Machine-learning estimates for materials that may not exist (not first-principles results):

[ML-DFT (r2SCAN)] La3BiO6 (Ia-3): electron effective mass = 1.45 electron masses
[ML-r2SCAN+rVV10] BaAs2O6 (P1): electron effective mass = 0.58 electron masses
[ML-r2SCAN+rVV10] LiBaMgAlSiN4 (P42): electron effective mass = 0.69 electron masses
[ML-DFT (r2SCAN)] CuMgOF2 (P1): electron effective mass = 8.4 electron masses
[ML-DFT (r2SCAN)] YCrTe3 (Pnma): electron effective mass = 0.79 electron masses
[ML-r2SCAN+rVV10] Rb6MnSe4 (P63mc): electron effective mass = 0.34 electron masses
[ML-r2SCAN+rVV10] CsRbK2OI2 (I4mm): electron effective mass = 0.38 electron masses
[ML-r2SCAN+rVV10] TlIn2P3S12 (C2): electron effective mass = 1.25 electron masses
[ML-r2SCAN+rVV10] MgZrSe3 (P63/mmc): electron effective mass = 0.43 electron masses
[ML-r2SCAN+rVV10] KThAsSe (R3m): electron effective mass = 0.65 electron masses
[ML-r2SCAN+rVV10] IBr4 (P1): electron effective mass = 2.48 electron masses
[ML-r2SCAN+U] LiTiV2O6 (P1): electron effective mass = 5.5 electron masses